Rough figures, taken from calculations and perturbed at random

Compound, Space group, Case, Functional, Remark, Result
wurtzite GaN, -, Li at a site normally held by Ga paired with a single In atom replacing Ga at nearest-neighbour distance, approximate HSE06, -, fixed-charge binding energy for In_Ga(0) + Li_Ga(0) → In_Ga–Li_Ga(0) -0.04 eV
MgO, Fm-3m, nearest-neighbour configuration of one H atom in an interstitial position and the B_Mg substitutional defect, approximate HSE06, some electrons of B_Mg(-2) may be the host's own, equilibrium binding energy at the conduction band's bottom 3.31 eV
α-Al2O3, R-3c, La_Al-Y_Al complex, approximate HSE06, -, fixed-charge binding energy (q = 0) 0.38 eV
wurtzite ZnO, -, nearest-neighbour configuration of a vacancy left by a missing Zn atom and substitutional S on the O site, approximate HSE06, S_O–v_Zn can rearrange into a lower defect, E_B (neutral) 2.16 eV